compound & symmetry & functional & result \\
\hline
monoclinic Ta2Zn3Ga & C2/m & ML-r2SCAN & ΔH_f (incl. SOC) -0.2 eV atom⁻¹ \\
Pd(111) on Sb2O3(100) (valentinite structure) & - & ML-r2SCAN+rVV10 & interlayer distance at the interface 2.1 Å \\